# Output of a DFT surrogate for real and hypothetical materials (not calculations)

crystal, space group, system, theory, remark, result
Na3PdH7, P42/mnm, -, ML-r²SCAN, -, electron effective mass 0.58 electron masses
Ba14Mg7BeZn21P30, P1, -, ML-r²SCAN+rVV10, -, shear modulus 39.6 GPa
amorphous Si43Ge5Se52, -, -, ML-r²SCAN+rVV10, a learned potential made the glass, Young's modulus 27.4 GPa
Y3AgGeS7, P63, -, ML-HSE06, -, estimated band gap 2.81 eV
Sc3In/6H-SiC(000-1), -, -, ML-r²SCAN, -, interface energy 0.30 J/m²
La4Ti3O12(10-14) [R-3] grown on KBr(100) [Fm-3m], -, -, ML-r²SCAN+rVV10 with HSE06 band edges, -, valence offset (film less substrate) 0.48 eV
BaNb2O6 (barium metaniobate), P-1, "(001) surface, from the bulk band edges", ML-HSE06, -, ionization energy 7.13 eV
TaTiV2Ir11W3 (01-12) surface, R-3m, -, ML-r²SCAN, -, work function 4.82 eV